Surrogate-model predictions

According to ML-estimated r2SCAN+rVV10, I4/mmm MoSi2(101) on P4/mmm TaRu(111) has a work of separation of 4.5 J/m².